Calculated results with some random noise added

## polar orthorhombic HfO2, F substituting for O next to Si replacing a Hf atom
approximate HSE06 results
remark: some electrons of F_O–Si_Hf(-2) may be the host's own
-1/-2 level relative to the VBM: 5.62 eV

## 4H-SiC, Si_C substitution next to an O atom at an interstitial site
approximate HSE06 results
remark: the host may rearrange around Si_C–O_i(+4); Si_C–O_i(+4) may not be converged
thermodynamic +4/+2 level above the valence band: 0.7 eV

## α-Al2O3, nearest-neighbour pair of substitutional C on the O site and one C atom in place of a host Al atom
approximate HSE06 results
remark: the host may rearrange around C_Al–C_O(+7); C_Al–C_O(+7) may not be converged; C_Al–C_O(+5) may not be converged; the host may rearrange around C_Al–C_O(+5); a level of C_Al–C_O may be missing
transition level above valence band (+7/+5): 0.21 eV

## wurtzite AlN [P63mc], nearest-neighbor pair of a vacant Al site and C replacing a N atom
approximate HSE06 results
remark: C_N–v_Al(+3) can rearrange into a lower defect; C_N–v_Al(+3) may not be converged; C_N–v_Al(+2) can rearrange into a lower defect; C_N–v_Al(+2) may not be converged; C_N–v_Al can rearrange into a lower defect
E(+3/+2) − E_VBM: 0.77 eV